Predictions of a model fitted to DFT for materials that may not exist:

Calculations on CrSb(101̄1) covered by TiSe(101̄0) with ML-r²SCAN+rVV10 (remark: this method failed a lab check) yield a work of separation of 1.56 J/m². Calculations on cubic AlAgCo₂(110) in Fm3̄m with ML-RPBE yield an adsorption energy of O by RPBE of -0.42 eV. Calculations on the point defect C_O in monoclinic cesium tungstate in C2/m with ML-HSE06 hybrid DFT (remark: further charges may be stable) yield a transition level above valence band (0/-1) of 4.32 eV. Calculations on cubic Mo₂Sn₃Ca₃O₁₂ in Ia3̄d with ML-r²SCAN+U (remark: without LO-TO splitting) yield a top optical phonon of 747 cm-1. Calculations on a film of AlInN₂(010) [wurtzite (10-10)] on Ba₂ZnAs₂(010), coincidence cell 2 with ML-r²SCAN+rVV10 with HSE06 band edges yield a valence offset (film less substrate) of -1.40 eV. Calculations on Sb₂S₃(100) covered by Ta(110) with ML-r²SCAN+rVV10 (remark: this method failed a lab check) yield a work of separation of 3.29 J/m². With ML-r2SCAN meta-GGA, we obtain for monoclinic Ga₃Si₄B₄Pt₁₄ in C2/m a plasma frequency of 3.28 eV. Calculations on SrSnO3/Y0.5Bi0.5Sc0.25In0.75O3 on SrTiO3(001) with an ML model of a dielectric-dependent hybrid+SOC (remark: this method failed a lab check) yield an electron barrier from the first layer into the second of 1.28 eV. Calculations on an AuIn₂ contact on Si(110), with P segregated at the interface with ML-r²SCAN with HSE06 band edges (remark: this method failed a lab check) yield an electron barrier of 0.51 eV. Calculations on Hf₀.₃₅Al₀.₃₅Ti₀.₃O₁.₈₂ glass with ML-r2SCAN meta-GGA (remark: a learned potential made the glass) yield a static dielectric constant of 17.5. With ML-r²SCAN+rVV10, we obtain for monoclinic SnAg₂ZnSe₂S₂ in C2 a hole mass of 0.75 m_e. Calculations on tetragonal Ti₂P(110) in P4₂/mnm with an ML model of the study of adsorption in HSE06 (starting from r²SCAN's structures) yield an adsorption energy of CO by HSE06 of -3.06 eV. Calculations on tetragonal Mg₃Y₂ in I4/mmm with ML-r²SCAN, from the Fermi surface yield a mean plasma frequency of 3.36 eV. With ML-r²SCAN+rVV10 with HSE06 band edges, we obtain for a film of Na₂O(111) on MgB₇(010) a valence offset (film less substrate) of -1.95 eV. With ML-r²SCAN+rVV10, we obtain for the TaC(100)–1L BiOCl interface a unrelaxed work of separation of 0.48 J/m². Calculations on rhombohedral CsGeAt₃ in R3m with ML-r²SCAN+rVV10 yield a hole mass of 0.148 m_e. Calculations on TiSi₂(021) [Cmcm]/SiSe₂(110), coincidence cell 4 with ML-r²SCAN+rVV10 with HSE06 band edges (remark: this method failed a lab check) yield an electron barrier of 0.62 eV. Calculations on the interface of PbTi₀.₂₅Ge₀.₇₅O₃ with K₀.₅Ag₀.₅Ta₀.₇₅Sb₀.₂₅O₃, (001) orientation, at the in-plane lattice constant of KNb₀.₇₅Sb₀.₂₅O₃ with an ML model of a dielectric-dependent hybrid+SOC (remark: this method failed a lab check) yield an electron barrier from the first layer into the second of 0.42 eV. With ML-r²SCAN+rVV10, we obtain for PrB₆(111) covered by PtTe(0001) (remark: this method failed a lab check) a work of separation of 0.68 J/m². With ML-r²SCAN+rVV10 with HSE06 band edges, we obtain for Cu(100)/PbTe(100) (remark: this method failed a lab check) an electron barrier of -0.36 eV. Calculations on tetragonal Co₃Be₂Ca₂Ge₂O in I4̄ with ML-r2SCAN meta-GGA yield an energy of formation of -0.69 eV/atom. Calculations on S and Ho on each other's sites in Ho(SO4)(OH) in P21/c (charge: 0) with ML-r2SCAN meta-GGA yield an energy to exchange two nearby atoms of 6.25 eV. With an ML model of the study of adsorption in HSE06+D4 (starting from r²SCAN's structures), we obtain for the (101) surface of La3TaO7 in Cmcm an adsorption energy of F by HSE06+D4 of 0.31 eV. With ML-r²SCAN with hybrid band edges, we obtain for a 4H-SiC channel with an Al₀.₇Si₀.₃O₀.₃₇N₀.₈₆ dielectric (remark: a learned potential made the glass; this method failed a lab check) an electron barrier of 0.84 eV. With ML-r²SCAN with hybrid band edges, we obtain for a 4H-SiC channel with a Ba₀.₅Zn₀.₅O₀.₇₃N₀.₁₈ dielectric (remark: a learned potential made the glass; this method failed a lab check) an electron barrier of -0.84 eV. With ML-r²SCAN+rVV10, we obtain for AgHgGaS3 in P21 a shear modulus of 17.2 GPa. Calculations on Sn(100) on PtCoO2(11−20) (delafossite structure) with ML-r²SCAN+rVV10 (remark: this method failed a lab check) yield a work of separation of 1.75 J/m². With ML-r2SCAN meta-GGA, we obtain for the (101) surface of LiMgMn2Te4 in I-4 a surface energy of 0.36 J/m2. Calculations on Fm-3m CaO(100) on R-3m Ba2PCl(10-14) with ML-r²SCAN+rVV10 (remark: this method failed a lab check) yield a work of separation of 0.57 J/m². With ML-r²SCAN+rVV10, we obtain for lacunar spinel V₄AlS₈(112̄0) in R3m an ionization energy of 5.51 eV. Calculations on hexagonal Ru₂MgBa₃O₉ in P6₃/mmc with ML-r²SCAN and HSE06 yield an electronic permittivity of 4.92. Calculations on monoclinic Al₇Ir₅Y₆ in Cm with ML-HSE06 hybrid DFT yield an estimated band gap of 0.00 eV.